Estimates for ideal, clean interfaces

P63/mmc PtSn(10-10) on I4/mmm Cs2HgO2(001) | ML-r²SCAN+rVV10 (remark: this method failed a lab check: work of separation) | work of separation 0.37 J/m²
C2/c Pd5B2(100) on Fd-3m YIr2(110) | ML-r²SCAN+rVV10 | work of separation 3.77 J/m²
V3S(101) [I-42m] on top of RuO2(101) [P4_2/mnm] | ML-r²SCAN+rVV10 | work of separation 4.39 J/m²
P63/mmc Pt2Si3(10-10) on Pm-3m LaMg(100) | ML-r²SCAN+rVV10 | work of separation 2.97 J/m²
Cd(0001) [P6_3/mmc] on top of HfTe3(001) [P2_1/m] | ML-r²SCAN+rVV10 | work of separation 0.63 J/m²
MoSi2(101) [I4/mmm] on top of ThTe(100) [Pm-3m] | ML-r²SCAN+rVV10 | work of separation 3.59 J/m²
Nb3Pt(100) [Pm-3n] on top of YSi2(10-11) [P6/mmm] | ML-r²SCAN+rVV10 | work of separation 3.57 J/m²
Pm-3m ScAl3(100) on I-42d CdGeAs2(100) | ML-r²SCAN+rVV10 (remark: this method failed a lab check: work of separation) | work of separation 1.57 J/m²
Cs2O(10-14) [R-3m] on top of TiPtGe(100) [F-43m] | ML-r²SCAN+rVV10 | work of separation 1.11 J/m²
YSb(100) [Fm-3m] on top of Pt(110) [Fm-3m] | ML-r²SCAN+rVV10 | work of separation 2.99 J/m²
Nb3Pt(111) [Pm-3n] on top of RuAl(100) [Pm-3m] | ML-r²SCAN+rVV10 | work of separation 5.87 J/m²
TiAl(110) [P4/mmm] on top of TiRu(100) [Pm-3m] | ML-r²SCAN+rVV10 | work of separation 4.93 J/m²
ErMg(110) [Pm-3m] on top of Pd3Sn(100) [Pm-3m] | ML-r²SCAN+rVV10 | work of separation 3.94 J/m²
P63/mmc NbSe2(0001) on Pm-3m LuMg(111) | ML-r²SCAN+rVV10 | work of separation 2.38 J/m²
AgCuS(110) [Cmcm] on top of BaTiO3(100) [P4mm] | ML-r²SCAN+rVV10 | work of separation 0.87 J/m²
NdB6(111) [Pm-3m] on top of B13C2(01-12) [R-3m] | ML-r²SCAN+rVV10 | work of separation 2.95 J/m²
ScPt3(110) [Pm-3m] on top of CrN(100) [Fm-3m] | ML-r²SCAN+rVV10 (remark: this method failed a lab check: work of separation) | work of separation 2.84 J/m²
Pmmn TaNi3(010) on R-3m Ca2Pt3O8(0001) | ML-r²SCAN+rVV10 (remark: this method failed a lab check: work of separation) | work of separation 3.33 J/m²
P63/mmc AlTi4N3(0001) on Pna21 ZnSiN2(010) | ML-r²SCAN+rVV10 (remark: this method failed a lab check: work of separation) | work of separation 3.77 J/m²
ZrRh3(110) [Pm-3m] on top of CaAg(001) [Cmcm] | ML-r²SCAN+rVV10 | work of separation 3.04 J/m²
LaTe(100) [Fm-3m] on top of Ru(0001) [P6_3/mmc] | ML-r²SCAN+rVV10 | work of separation 2.31 J/m²
TiSi2(111) [Fddd] on top of Hf5Al3N(10-10) [P6_3/mcm] | ML-r²SCAN+rVV10 | work of separation 3.17 J/m²
ZnSb(010) [Pbca] on top of SrZn2P2(10-11) [P-3m1] | ML-r²SCAN+rVV10 | work of separation 0.55 J/m²
TiIr3(111) [Pm-3m] on top of BeO(0001)A [P6_3mc] | ML-r²SCAN+rVV10 (remark: this method failed a lab check: work of separation) | work of separation 1.74 J/m²